# Properties predicted by machine learning for materials that may not exist (not simulated directly)

With ML-r²SCAN+rVV10 with HSE06 band edges, we obtain for C on O's site in BaCu2O4 (C2/m) (remark: further charges may be stable) a trap level E_t − E_v (−/0) of 2.17 eV.
With ML-HSE06, we obtain for CaFeN3 (P-1) a high-frequency relative permittivity of 8.8.
With ML-r2SCAN, we obtain for Mg1 N3 Re1 (P21) a formation energy per atom of -0.36 eV per atom.
Calculations on GaAsSb (Sb fraction 0.3125)/InP, pseudomorphic on GaAs(001) with ML-HSE06 + SOC (remark: this method failed a lab check) yield a conduction band discontinuity ΔE_c (positive if higher in InP) of -0.21 eV.
With ML-r²SCAN+rVV10, we obtain for the Pd(110)–1L-Bi2Se3 interface a work of adhesion W_adh for rigid separation of 2.29 J/m2.
With ML-r²SCAN+rVV10, we obtain for a film of Mg(0001) on Sr2TiO4(001) (remark: this method failed a lab check) an ideal work of separation (W_sep) of 0.84 J/m2.
Calculations on amorphous Si0.7Al0.21La0.09O1.715N0.09 with ML-r²SCAN with HSE06's shift (remark: a learned potential made the glass; this method failed a lab check) yield a predicted optical band gap E_g from the Tauc plot of 6.34 eV.
With an ML model of a dielectric-dependent hybrid + SOC, we obtain for PbTiO3/LaAl0.25In0.75O3, pseudomorphic on KTa0.75Sb0.25O3(001) (remark: this method failed a lab check) a valence band discontinuity ΔE_v (positive if higher in PbTiO3) of 0.94 eV.
With ML-PBEsol, we obtain for the (001) La1 Pt3 Si1 surface (I4mm) an E_vac − E_F of 3.74 eV.
With ML-r2SCAN, we obtain for an amorphous SiO2/HfO2 gate stack with 75% In–25% Sc oxide dipole layer (remark: a learned potential made the glass; this method failed a lab check; the HfO2 is largely crystalline) a gate threshold voltage shift of -0.135 V.
Calculations on a MgAl2O4(100) (Fd-3m)/Co(10-10) (P63/mmc) junction with ML-r²SCAN+rVV10 (remark: this method failed a lab check) yield a separation work of 2.29 J/m2.
Calculations on a neutral platinum vacancy in Ca2 Pt3 Y1 (Cmmm) (Pt-rich conditions) with ML-r²SCAN+rVV10 yield a defect formation enthalpy ΔH_f of 1.74 eV.
Calculations on ordered Zr0.5Ti0.5Pt3 (P4/mmm) with ML-r2SCAN yield an intraband plasma frequency of 2.05 eV.
Calculations on In2 Mn7 Nb21 Sn2 (Pmmn) with ML-r2SCAN yield a predicted band-gap energy of 0.00 eV.
With ML-r2SCAN, we obtain for the (150) Gd9 Ge5 La6 N5 O25 surface (Cmc21) (from the bulk band edges) an ionization potential of 4.44 eV.
With ML-r2SCAN, we obtain for S5 Ti1 Y2 (Pnma) a high-frequency relative permittivity of 9.1.